Predictions of a model fitted to DFT.

Crystal & Symmetry & Method & Hole effective mass [mₑ] \\
\hline
Si2Ge17Se3S & P21/m, no. 11 & ML-HSE06 + SOC & 0.30 \\
H34C24SCl6O13 & P21, no. 4 & ML-r2SCAN+rVV10 & 18 \\